amorphous Ge44Sb34Se22 | ML-r²SCAN+rVV10 (remark: a learned potential made the glass) | mass density ρ_m 5.44 g/cm3
amorphous Ge60Te17Ti16Ta7 oxide | ML-r²SCAN+rVV10 (remark: a learned potential made the glass) | mass density ρ_m 4.45 g/cm3
non-crystalline Si0.88Al0.07Mg0.05O1.915 | ML-r²SCAN+rVV10 (remark: a learned potential made the glass) | mass density ρ_m 2.28 g/cm3
non-crystalline Ge18Se69Si13 | ML-r²SCAN+rVV10 (remark: a learned potential made the glass) | mass density ρ_m 3.76 g/cm3